Machine-learning estimates, not calculations

crystal; case; functional; result
ferroelectric orthorhombic HfO2; Al_Hf-Lu_Hf pair; ML-HSE06; energy released by the reaction Al_Hf(0) + Lu_Hf(0) → Al_Hf–Lu_Hf(0) 1.26 eV
monoclinic ZrO2; C atom occupying an O site next to a Fe interstitial; estimated HSE06; E_B (neutral) 2.5 eV
cuprite Cu2O; N on O's site next to interstitial Cr; ML-HSE06; binding energy (positive if they attract) (N_O(-1) + Cr_i(+2) → N_O–Cr_i(+1)) 1.79 eV
bixbyite In2O3; nearest-neighbor pair of the O vacancy and Ga substituting for In; surrogate HSE06; binding energy (positive if they attract) (between neutral defects) 0.41 eV